Surrogate-model predictions (not simulated directly)

When the (001) Fe1 Ni4 surface (I4/m) is calculated with ML-r2SCAN, the γ_surf is 2.57 J/m².
We ran ML-r²SCAN+U and HSE06 on Co2 F10 Hf1 Rb1 (R-3) and found that its total (electronic + ionic) dielectric constant is 7.3.